Estimated by a model fitted to DFT

F on O's site next to interstitial Li in monoclinic HfO2 (P21/c) was studied in estimated HSE06 hybrid DFT, where its binding energy of the complex for F<sub>O</sub><sup>1+</sup> + Li<sub>i</sub><sup>1-</sup> ⇌ (F<sub>O</sub>–Li<sub>i</sub>)<sup>0</sup> (positive = bound) equals 0.62 eV.